ML estimates for possibly hypothetical materials.

| Compound | Symmetry | Theory | Electron band mass [m_e] |
|---|---|---|---|
| BiGaHf2Ti4O16 | P-1 | ML-r2SCAN+rVV10 | 1.57 |
| AsCsO9Te2 | P212121, no. 19 | ML-r2SCAN meta-GGA | 0.66 |
| C8H10Ag2N6I4S | C2/c, no. 15 | ML-r2SCAN+rVV10 | 4.4 |
| Cs3Rb3Si2Te6 | C2/m, no. 12 | ML-r2SCAN+rVV10 | 0.78 |
| AgCuIn2S4 | R3m | ML-r2SCAN+rVV10 | 0.165 |
| CrI6Sc | C2, no. 5 | ML-r2SCAN+U+rVV10 | 3.4 |
| LaLiO5U | C2/c, no. 15 | ML-r2SCAN meta-GGA | 26.7 |
| NdMn2ZnWN5 | P-1 | ML-r2SCAN, without spin-orbit coupling, over all directions | 1.35 |
| K2NpNbBr8Cl3 | C2/m | ML-r2SCAN+rVV10 | 8.1 |
| C21H21RaP | R3, no. 146 | ML-r2SCAN+rVV10 | 3.8 |
| Cs5NpSe5 | C2/m, no. 12 | ML-r2SCAN meta-GGA | 5.7 |
| KNb8O46P7Sr8 | P-1, no. 2 | ML-r2SCAN meta-GGA | 8.5 |
| CsSe5Tl | P-1, no. 2 | ML-r2SCAN+rVV10 | 0.49 |
| InNbO3 | Pca21, no. 29 | ML-r2SCAN meta-GGA | 0.93 |
| Ca3Mg3O12Te2 | P63/m, no. 176 | ML-r2SCAN meta-GGA | 0.51 |
| Y3InS6 | R3 | ML-r2SCAN meta-GGA | 0.80 |